Machine-learning estimates, not calculations

theta-Al2O3 (C2/m), Al vacancy next to a Ni_i interstitial
functional: ML-estimated HSE06
pair binding energy at total charge -1: 4.2 eV

CuAu-type InGaAs2, C on the As sublattice adjacent to Nb at a site normally held by In, an ordered alloy
functional: ML-estimated HSE06
remark: shallow levels aren't counted
+1/-1 thermodynamic level (from VBM): 0.59 eV

BeO (P63mc), Ru migration by the interstitial mechanism, wurtzite, charge 0
functional: ML-estimated r2SCAN
kinetic barrier to long-range diffusion: 1.03 eV

β-Si3N4 (P63/m), single Li atom replacing Si and one Sn atom in place of a host Si atom side by side
functional: ML-HSE06
binding energy for Li_Si(+1) + Sn_Si(0) → Li_Si–Sn_Si(+1): 0.57 eV

bulk 2H-WSe2, Ag on the W site paired with substitutional Si on the W sublattice
functional: estimated HSE06
complex binding energy, Ag_W(0) + Si_W(-1) → Ag_W–Si_W(-1): 0.76 eV

rutile TiO2, As at a site normally held by Ti directly beside substitutional Si on the Ti site
functional: estimated HSE06
binding energy associated with As_Ti(+1) + Si_Ti(+1) → As_Ti–Si_Ti(+2): 0.12 eV

4H-SiC (P63mc), nearest-neighbour pair of S at a site normally held by Si and an extra Li atom between lattice sites
functional: ML-estimated HSE06
remark: shallow levels aren't counted
+2/+1 level below the conduction band minimum: 1.82 eV

monoclinic HfO2, Sr-on-Hf substitution adjacent to interstitial Be
functional: ML-predicted HSE06
reaction energy gain for Sr_Hf(-2) + Be_i(0) → Sr_Hf–Be_i(-2): 0.36 eV

zinc-blende AlAs (F-43m), Br on As's site next to Cd on Al's site
functional: ML-predicted HSE06
binding energy when E_F lies at the valence band's top: 1.11 eV

ZnO (P63mc), Fe(i) in the +1 charge state, wurtzite
functional: estimated HSE06
kinetic barrier to long-range diffusion: 0.48 eV

diamond cubic Si (Fd-3m), interstitial Be with one S atom in place of a host Si atom as its nearest neighbour
functional: ML-predicted HSE06
remark: shallow levels aren't counted
+2/+1 charge-state transition energy above the VBM: 0.45 eV

α-quartz SiO2, Mg atom occupying a Si site next to a Si vacancy
functional: ML-estimated HSE06
energy lowering upon pairing, Mg_Si(-2) + v_Si(0) → Mg_Si–v_Si(-2): 2.12 eV

A-type La2O3, complex of beryllium substituting for lanthanum and carbon replacing a lanthanum atom
functional: ML-predicted HSE06
remark: shallow levels aren't counted
0/-2 level, VBM-referenced: 4.07 eV

zinc-blende GaSb (F-43m), interstitial Co next to interstitial vanadium (V, which isn't a vacancy)
functional: estimated HSE06
binding energy (isolated defects minus complex) for neutral defects: 0.43 eV

ceria (CeO2) (Fm-3m), Si atom occupying a Ce site next to a F interstitial
functional: ML-predicted HSE06
binding energy for all-neutral constituents: 0.7 eV

Cu2O (Pn-3m), diffusing Sc interstitials with charge +3, cuprite
functional: ML-predicted r2SCAN
migration barrier: 0.61 eV